Rough figures, taken from calculations and perturbed at random

* 4H-SiC in P63mc, Ga on Si's site next to a vacancy of Si: approximate HSE06 (remark: Ga_Si–v_Si(-1) can rearrange into a lower defect; Ga_Si–v_Si can rearrange into a lower defect; v_Si can rearrange into a lower defect) binding energy (positive if they attract) (Ga_Si(-1) + v_Si(0) → Ga_Si–v_Si(-1)) -0.23 eV